Surrogate-model predictions for materials that may not exist

KBe16Sb5O28 [Cmm2, no. 35] | ML-r2SCAN | estimated bandgap 3.5 eV
La3FeIn (110) surface [Pm-3m, no. 221] | an ML model of the study of adsorption in HSE06 (starting from r2SCAN's structures) | HSE06-calculated sulfur adsorption energy ΔE_S -3.3 eV